Estimates for ideal, clean interfaces

LuMg(110) (Pm-3m) on top of Rb2SnCl6(110) (Fm-3m) | ML-estimated r2SCAN+rVV10 (remark: this method failed a lab check: work of separation) | work of separation: 1.6 J m-2
RbNdO2(0001) (R-3m) on top of ZrO2(111) (Fm-3m) | ML-estimated r2SCAN+rVV10 | work of separation: 0.4 J m-2
Y2C(0001) (R-3m) on top of ZnO(0001)A (P63mc) | ML-estimated r2SCAN+rVV10 (remark: this method failed a lab check: work of separation) | work of separation: 4.3 J m-2
P63/mmc Be(0001) on Fd-3m Ti2C(111) | ML-estimated r2SCAN+rVV10 | work of separation: 4.4 J m-2
CuGaS2(101) (I-42d) on top of SnS2(0001) (P-3m1) | ML-estimated r2SCAN+rVV10 | work of separation: 0.3 J m-2
ScNiSb(110) (F-43m) on top of LiAlSi(110) (F-43m) | ML-estimated r2SCAN+rVV10 | work of separation: 2.3 J m-2
HfN(110) covered by Au(001) | ML-estimated r2SCAN+rVV10 (remark: this method has passed no lab check, and failed one on pairs that react) | work of separation: 3.1 J m-2
Li(110) (Im-3m) on top of LaCuO2(11-20) (R-3m) | ML-estimated r2SCAN+rVV10 (remark: this method failed a lab check: work of separation) | work of separation: 1 J m-2
VP(10-10) (P63/mmc) on top of TaC(100) (Fm-3m) | ML-estimated r2SCAN+rVV10 | work of separation: 1.2 J m-2
Sb(0001) on LaAlO3(10−10) (rhombohedral perovskite structure) | ML-estimated r2SCAN+rVV10 (remark: this method failed a lab check: a work of adhesion's change between two substrates) | work of separation: 0.4 J m-2
Ta2Si(112) covered by Pt(001) | ML-estimated r2SCAN+rVV10 (remark: this method has passed no lab check, and failed one on pairs that react) | work of separation: 5.1 J m-2
Fe4N(110) (Pm-3m) on top of AlInN2(100) (Pmc21) [wurtzite (11-20)] | ML-estimated r2SCAN+rVV10 (remark: this method failed a lab check: work of separation) | work of separation: 3.3 J m-2
P63/mmc TaS2(0001) on P63mc CdSe(0001)B | ML-estimated r2SCAN+rVV10 (remark: this method failed a lab check: work of separation) | work of separation: 0.4 J m-2
CoPt(101) (P4/mmm) on top of Ag3Sn(100) (Pmmn) | ML-estimated r2SCAN+rVV10 | work of separation: 2.5 J m-2
Zr5Te4(110) (I4/m) on top of BaPd(111) (Cmcm) | ML-estimated r2SCAN+rVV10 | work of separation: 1 J m-2
TaN(11-20) (P-62m) on top of K2UO4(001) (I4/mmm) | ML-estimated r2SCAN+rVV10 (remark: this method failed a lab check: work of separation) | work of separation: 0.5 J m-2